Calculated results with some random noise added

At the approximate HSE06 level, a vacancy of Si next to interstitial F in 4H-SiC (remark: v_Si–F_i can rearrange into a lower defect; v_Si can rearrange into a lower defect) shows a binding energy, neutral complex from neutral partners of 5.36 eV.
According to approximate r2SCAN, substitutional Cr on the Al sublattice diffusing with a Al vacancy in Al (fcc) (remark: The lowest form has the vacancy as far from the guest as the definition allows, so they may repel, and be kept together only by the definition) has a long-range migration barrier (in all three dimensions) of 0.98 eV.
At the approximate r2SCAN level, Y-site Ti with an adjacent Y vacancy carrying total charge -2 in YOF (rhombohedral) (remark: In r2SCAN the search met a form with two or more host atoms on other elements' sites, 2.3 eV under the path's top; The lowest form's or the saddle's largest moves, in the smaller cell and then in HSE06, add up to over 0.8 Å, so HSE06's value is less sure) shows a rate-limiting migration barrier (within the (0 0 1) plane) of 3.24 eV.
At the approximate HSE06 level, a nearest-neighbor pair of titanium at a hafnium site and fluorine substituting for oxygen in HfZrO4 (Pc) (an ordered alloy) shows a binding energy (attraction positive) for F_O(+1) + Ti_Hf(0) → F_O–Ti_Hf(+1) of -0.27 eV.
At the approximate HSE06 level, interstitial H and substitutional Zr on the Al site on neighbouring sites in wurtzite AlN (P63mc) shows a binding energy, neutral complex from neutral partners of 3.89 eV.
At the approximate r2SCAN level, vacancy-mediated Pd diffusion in NiSi2 (Fm-3m) (fluorite-type, on Ni's site, paired with a vacancy of Ni) (remark: In r2SCAN the search met a form with two or more host atoms on other elements' sites, 2.0 eV under the path's top) shows a migration barrier (in all three dimensions) of 3.13 eV.
According to approximate HSE06, an oxygen atom at an interstitial site beside interstitial hydrogen in monoclinic HfO2 has a binding energy (positive if they attract) (H_i(+1) + O_i(-2) → H_i–O_i(-1)) of 0.71 eV.
At the approximate HSE06 level, interstitial H beside substitutional La on the Al sublattice in α-Al2O3 (R-3c) shows a binding energy (positive if they attract) (Fermi level at the conduction band's bottom) of 0.18 eV.
According to approximate HSE06, a complex of S replacing a Si atom and Sb substituting for Si in diamond cubic Si (Fd-3m) has a binding energy (positive if they attract) (Fermi level at mid-gap) of 0.86 eV.
At the approximate HSE06 level, the S_C-V_C pair in diamond shows a transition level above valence band (-1/-2) of 4.65 eV.
At the approximate r2SCAN level, vacancy-mediated Ni diffusion in Ti (P63/mmc) (hcp, on Ti's site, paired with a vacancy of Ti) shows an activation energy for migration (within the (0 0 1) plane) of 0.65 eV.
At the approximate HSE06 level, a nearest-neighbor pair of a H interstitial and Mg on the Sc site in cubic Sc2O3 shows a +1/0 thermodynamic level (from VBM) of 0.57 eV.
At the approximate HSE06 level, C substituting for Si as a nearest neighbour of P substituting for Si in β-Si3N4 shows a pair binding energy (C_Si(-1) + P_Si(+1) → C_Si–P_Si(0)) of 1.38 eV.
According to approximate HSE06, chlorine substituting for oxygen paired with a Mg_Cu substitution in cuprite Cu2O (remark: Cl_O–Mg_Cu can rearrange into a lower defect) has a charge-conserving binding energy for Cl_O(0) + Mg_Cu(+1) → Cl_O–Mg_Cu(+1) of 0.2 eV.
According to approximate HSE06, an extra H atom between lattice sites with a vacancy on the F sublattice as its nearest neighbour in fluorite CaF2 (remark: the atom fills the vacancy) has a binding energy for all-neutral constituents of 4.44 eV.
According to approximate HSE06, a vacancy left by a missing O atom as a nearest neighbour of Ga at a site normally held by Zn in wurtzite ZnO has a binding energy, neutral complex from neutral partners of -0.6 eV.
At the approximate HSE06 level, the nearest-neighbour pair of the H interstitial and the Zr-on-La substitution in hexagonal La2O3 shows a complex binding energy, Zr_La(+1) + H_i(+1) → Zr_La–H_i(+2) of 0.46 eV.
At the approximate HSE06 level, S on N's site next to a vacancy of N in wurtzite GaN (P63mc) shows a binding energy (positive if they attract) (S_N(+1) + v_N(+1) → S_N–v_N(+2)) of -0.56 eV.
According to approximate HSE06, S occupying one Ge site next to Ga on the Ge sublattice in germanium has a binding energy (positive if they attract) (Fermi level at the valence band's top) of 0.62 eV.
At the approximate HSE06 level, one N atom in place of a host O atom as a nearest neighbour of one Sr atom in place of a host Zr atom in monoclinic ZrO2 (remark: N_O–Sr_Zr(0) has rearranged away from the named sites; the host may rearrange around N_O–Sr_Zr(0)) shows a binding energy (positive if they attract) (N_O(+2) + Sr_Zr(-2) → N_O–Sr_Zr(0)) of 1.7 eV.
According to approximate HSE06, a single Be atom replacing Ga paired with the O_As substitutional defect at nearest-neighbour distance in zinc-blende GaAs has a binding energy (Fermi level at the valence band's top) of 0.44 eV.
According to approximate HSE06, an antimony atom occupying a silicon site next to a vacancy on the silicon site in SiGe, ordered as zinc blende (the real alloy is random) (remark: Sb_Si–v_Si(-1) can rearrange into a lower defect; Sb_Si–v_Si(-2) can rearrange into a lower defect; Sb_Si–v_Si can rearrange into a lower defect) has a thermodynamic -1/-2 level above the valence band of 0.84 eV.
According to approximate r2SCAN, Au_int in charge state -1 in hafnon, HfSiO4 has a migration barrier (along [0 0 1]) of 0.61 eV.
At the approximate HSE06 level, a vacant B site beside Al in place of one B atom in bulk hexagonal BN (remark: Al_B–v_B(-2) has rearranged away from the named sites; v_B can rearrange into a lower defect) shows an association energy for Al_B(0) + v_B(-2) → Al_B–v_B(-2) of 2.18 eV.
At the approximate r2SCAN level, the -4 state of Zr_Ti bound to a nearest-neighbour Ti vacancy in TiO2 (I41/amd) (anatase) (remark: The r2SCAN search in 96 sites also met a path whose top is at only about 2.0 eV) shows a kinetic barrier to long-range diffusion (in all three dimensions) of 2.72 eV.
At the approximate HSE06 level, the silicon vacancy beside the nitrogen vacancy in Si2N2O (Cmc21) (remark: v_N–v_Si can rearrange into a lower defect; v_N can rearrange into a lower defect; v_Si can rearrange into a lower defect) shows a defect-pair binding energy for v_N(+1) + v_Si(-1) → v_N–v_Si(0) of 4.72 eV.
According to approximate r2SCAN, Al_Ga with a neighbouring V_Ga carrying total charge -3 in zinc-blende GaSb has a migration energy (in all three dimensions) of 1.94 eV.
According to approximate HSE06, a nearest-neighbor pair of a missing arsenic atom and silicon substituting for arsenic in zinc-blende BAs (remark: Si_As–v_As(-1) can rearrange into a lower defect; Si_As–v_As(-2) can rearrange into a lower defect) has a location of ε(-1/-2) above the valence band edge of 2.09 eV.
At the approximate r2SCAN level, oxygen migration by the interstitial mechanism in Mo (Im-3m) (bcc) shows a diffusion barrier (in all three dimensions) of 0.5 eV.
At the approximate HSE06 level, Si on Ga's site next to Si on Ga's site in zinc-blende GaP shows a neutral-state association energy of 0.84 eV.
At the approximate r2SCAN level, Sc_Ge with a neighbouring V_Ge in charge state -5 in rutile GeO2 (remark: The guest and the vacancy have formal charges of one sign, so they may repel, and be kept together only by the definition) shows a migration barrier (along [0 0 1]) of 2.85 eV.
At the approximate HSE06 level, the V_O defect and B occupying one Mg site side by side in rock-salt MgO (remark: B_Mg–v_O can rearrange into a lower defect) shows a transition level for +1/0 relative to the VBM of 4.94 eV.